compound	symmetry	theory	remark	top optical phonon [cm-1]
La(OH)3	P6_3/m, no. 176	ML-r2SCAN meta-GGA	without LO-TO splitting	3775
KNb2O5	Pnma	ML-r2SCAN meta-GGA	without LO-TO splitting	897